Surrogate-model predictions

ML-r2SCAN+rVV10 gives WC-type molybdenum phosphide (10-11) with a fcc lead(100) overlayer a work of separation per unit area of 1.97 J/m2.

ML-r2SCAN+rVV10 gives rhombohedral cadmium chloride (0001) with a cubic hafnium nitride (100) overlayer (remark: this method failed a lab check: work of separation) a work of separation per unit area of 0.83 J/m2.